Provenance: each value below was estimated by a machine-learned model emulating the named method, and none was calculated or measured. Some random noise has been added.

The ML-predicted r2SCAN+rVV10 prediction for the work of separation (relaxed, with the impurity staying on whichever surface gives the lower energy) of an interface holding Zr at a dose of 1.1e15 cm^-2 between niobium (110) and hafnium nitride (110) (remark: this method has passed no lab check, and failed one on pairs that react) is about 3.3 J/m^2.
When bismuth (0001)/dimolybdenum nitride (100) with 1.14 ML of N between film and substrate (remark: not checked against measurements) is treated with ML-predicted DFT (r2SCAN), the relaxed film-substrate work of separation is 0.2 J/m^2.
In this work, the relaxed film-substrate work of separation for the iridium (111)/strontium orthotitanate (001) stack with a sheet density of 1.1e15 Cl atoms per cm² between the layers (remark: not checked against measurements) at the ML-predicted DFT (r2SCAN) level is about 0.5 J/m^2.
The ML-predicted DFT (r2SCAN) result for the work of separation of zirconium nitride (001) coated with CuZn (110), with B at a dose of 7.4e14 cm^-2 at the boundary (remark: not checked against measurements) is 2.9 J/m^2.
We report the ML-predicted r2SCAN+rVV10 impurity-modified work of separation for silver (001)/Al-ended Ti2AlN (0001) with B impurities at 5.5e14 cm⁻² between film and substrate (remark: this method has passed no lab check, and failed one on pairs that react) as 1.32 J/m^2.
According to ML-predicted r2SCAN+rVV10, the relaxed interfacial work of separation for gold (001) bonded to sodium chloride (001) with Cr at 0.89 monolayer coverage in between (remark: this method failed a lab check: a work of adhesion's change between two substrates) equals about 0.42 J/m^2.
System: iridium (111) on yttrium fluoride (111) with Cl at a dose of 1.3e15 cm^-2 between them (remark: this method failed a lab check: a work of adhesion's change between two substrates); functional: ML-predicted r2SCAN+rVV10; relaxed work of separation (impurity left on the energetically preferred surface): 0.6 J/m^2.
For the nickel monoaluminide (110)-on-zirconium monosilicide (111) interface carrying Zr at a dose of 1.0e15 cm^-2 (remark: this method has passed no lab check, and failed one on pairs that react), the ML-predicted r2SCAN+rVV10 relaxed adhesion energy (work per area to split the interface, minimized over which surface keeps the impurity) is 3.4 J/m^2.
Modelling the titanium (0001)/zinc fluoride (100) boundary decorated with 0.80 ML of C (remark: not checked against measurements) with ML-predicted DFT (r2SCAN), one finds that the relaxed work of separation (cost per unit area of detaching the film, with the impurity on the more favourable face) is about 1.73 J/m^2.
ML-predicted DFT (r2SCAN) puts the relaxed interfacial work of separation for the titanium nitride (001)/ε-TaN-type tantalum nitride (10-11) interface after the addition of S at a dose of 6.0e14 cm^-2 (remark: not checked against measurements) at about 0.5 J/m^2.
In the ML-predicted DFT (r2SCAN) description of the iron (110)/Pt-ended PtCoO2 (0001) junction incorporating a sheet density of 2.9e14 B atoms per cm² (remark: not checked against measurements), the separation energy per unit area (after relaxation, impurity kept on the side that minimizes the energy) is about 5.3 J/m^2.
With the ML-predicted r2SCAN+rVV10 functional, the work of separation after relaxation for the bismuth (0001)/Ti-ended Ti2AlN (0001) interface after the addition of N at a dose of 7.4e14 cm^-2 (remark: this method has passed no lab check, and failed one on pairs that react) works out to 0.5 J/m^2.
The ML-predicted DFT (r2SCAN) result for the relaxed separation work of the niobium (110)/ditantalum boride (101) boundary decorated with N at 1/2 monolayer coverage (remark: not checked against measurements) is 3.7 J/m^2.
Evaluating the work of separation after relaxation for dinickel boride (112) covered first with 2.8e14 atoms/cm² of N and then with silver (111) (remark: not checked against measurements) with ML-predicted DFT (r2SCAN) gives 1.5 J/m^2.
